Surrogate-model predictions

{"formula": "cubic YRh₂(111)/cubic TmTl(111) interface", "xc": "surrogate r2SCAN+rVV10", "work of interfacial separation [J m⁻²]": 3.49}
{"formula": "cubic Cu(100)/cubic Bi₄Ge₃O₁₂(110) interface", "xc": "surrogate r2SCAN+rVV10", "remark": "this method failed a lab check: work of separation", "work of interfacial separation [J m⁻²]": 1.39}
{"formula": "cubic TiTc(110)/orthorhombic Sr₂SnS₄(010) interface", "xc": "surrogate r2SCAN+rVV10", "remark": "this method failed a lab check: work of separation", "work of interfacial separation [J m⁻²]": 1.61}
{"formula": "hexagonal Dy(101̄1)/rhombohedral MoS₂(0001) interface", "xc": "surrogate r2SCAN+rVV10", "remark": "this method failed a lab check: work of separation", "work of interfacial separation [J m⁻²]": 1.71}